Estimates, from a fitted model

Columns: ML-estimated dielectric constant; ML-estimated characteristic Debye temperature [K]; ML-estimated band gap [eV]
Ba₁.₅₃₆Ca₀.₃₈₄Nd₀.₀₄Ce₀.₀₄MnGe₂O₇, 10.1 357 3.4
Fe₂MnCoO₆, 17.5 528 1.2
Ba6Nd2Si4O17, 15.5 382 6.1
AsF₃, 8.4 186 6.2
NaSn2O5, 10.3 451 3.7
Ba₂Nb₀.₉Ta₀.₁InLa₀.₀₃₆O₆.₀₅, 30.2 445 3.7
La₃ZnCl₁₁, 9.5 225 6.2
SrZrRuO₅, 24.8 447 0.9
RuTeO₄, 21.1 347 1.3
Cs2In3Mn2O12, 10.6 257 1.7
Ca₀.₃Sr₀.₇MnO₃, 39.5 551 1.7
As₂MgO₈Zr, 10.2 486 5.0
CsZn₄BAs₂O₁₁, 7.8 345 4.3
Rb7Bi2CNO7, 9.7 178 2.7
Ba₁₁Ta₄Sb₄O₃₁, 21.1 371 4.0
GeSCl₂O (space group P2₁/c), 5.1 182 3.7